Surrogate-model predictions

At the ML-predicted HSE06 level, a complex of one Lu atom in place of a host Si atom and substitutional N on the O site at nearest-neighbour separation in low quartz (SiO2) (remark: shallow levels aren't counted) shows a ε(-1/-2) above the valence band maximum of 5.28 eV.